According to ML-r2SCAN with HSE06 band edges, PdSi on top of GaN(0001) (remark: this method failed a lab check) has a barrier height ΦBn of 1.0 eV.
At the ML-r2SCAN with HSE06 band edges level, RhBi2 on O-terminated diamond(001) (remark: this method failed a lab check) shows a barrier height ΦBn of 2.9 eV.
According to ML-r2SCAN with HSE06 band edges, Sb on ZnO(0001) (remark: this method failed a lab check) has a barrier height ΦBn of -0.5 eV.
At the ML-r2SCAN with HSE06 band edges level, LaSe on top of GaAs(110) (remark: this method failed a lab check) shows a barrier height ΦBn of 0.7 eV.
At the ML-r2SCAN with HSE06 band edges level, Pd3B on top of ZnO(0001) (remark: this method failed a lab check) shows a barrier height ΦBn of 0.2 eV.
According to ML-r2SCAN with HSE06 band edges, YAg on top of BeTe(110) (remark: this method failed a lab check) has a barrier height ΦBn of 1.1 eV.
According to ML-r2SCAN with HSE06 band edges, Ti2In5 on top of Si(111) (remark: this method failed a lab check) has a barrier height ΦBn of 0.5 eV.
According to ML-r2SCAN with HSE06 band edges, Zr2Pd on top of 4H-SiC(0001) (remark: this method failed a lab check) has a barrier height ΦBn of 1.1 eV.
According to ML-r2SCAN with HSE06 band edges, NbPt2 on AlN(0001) (remark: this method failed a lab check) has a barrier height ΦBn of 3.0 eV.
At the ML-r2SCAN with HSE06 band edges level, NbN on top of Si(110), with Be segregated at the interface (remark: this method failed a lab check) shows a barrier height ΦBn of 0.5 eV.
According to ML-r2SCAN with HSE06 band edges, VPt2 on top of β-Ga2O3(100) (remark: this method failed a lab check) has a barrier height ΦBn of 0.6 eV.
According to ML-r2SCAN with HSE06 band edges, Nb3Ge on 3C-SiC(001) (remark: this method failed a lab check) has a barrier height ΦBn of 0.4 eV.
At the ML-r2SCAN with HSE06 band edges level, Ti2Ga3 on AlN(000-1) (remark: this method failed a lab check) shows a barrier height ΦBn of 2.4 eV.
At the ML-r2SCAN with HSE06 band edges level, VP4 on top of ZnO(10-10) (remark: this method failed a lab check) shows a barrier height ΦBn of -0.1 eV.
At the ML-r2SCAN with HSE06 band edges level, Hf3Ge2 on top of Cd2SeTe(001) (remark: this method failed a lab check) shows a barrier height ΦBn of 0.0 eV.
According to ML-r2SCAN with HSE06 band edges, Rh2Ge on top of H-terminated diamond(110) (remark: this method failed a lab check) has a barrier height ΦBn of 4.9 eV.